Output of a DFT surrogate for known or invented materials.

Calculations on a neutral As vacancy in Cu3AsP4 in I-42m (As-rich) with ML-r²SCAN yield a defect formation energy of 1.9 eV. With ML-r²SCAN, we obtain for the neutral V_Co defect in Co₁₆PdWO₁₆ in Fm-3m (Co-rich) a defect formation energy of 0.2 eV. Calculations on the neutral V_P defect in NiRuP₂ in Pmn2₁ (P-rich) with ML-r²SCAN yield a defect formation energy of 1.8 eV. Calculations on a neutral Ca vacancy in Ca3BC17 in Amm2 (Ca-rich) with ML-r²SCAN yield a defect formation energy of 2.1 eV.